Compound & Symmetry & Functional & Conduction band spin-splitting energy [meV] \\
\hline
Sr$_{3}$ZnPa$_{2}$N$_{6}$ & C2/m & ML-r2SCAN + spin-orbit coupling & 0 \\